Machine-learning estimates, not calculations

rutile SnO2, Al_Sn substitution next to substitutional beryllium on the tin sublattice
functional: ML-HSE06
remark: shallow levels aren't counted
-2/-3 thermodynamic level (from VBM): 2.15 eV

sapphire (Al2O3), substitutional W on the Al site as a nearest neighbour of C on the Al sublattice
functional: ML-HSE06
remark: shallow levels aren't counted
ε(-3/-4) referenced to the valence band edge: 6.8 eV

silicon, Pd in place of one Si atom paired with a C_i interstitial
functional: ML-predicted HSE06
remark: shallow levels aren't counted
E(0/-1) − E_VBM: 0.75 eV

polar orthorhombic HfO2, first-neighbour pair formed by a single Y atom replacing Hf and interstitial Li
functional: surrogate HSE06
remark: shallow levels aren't counted
ε(+1/0) − E_V: 0.46 eV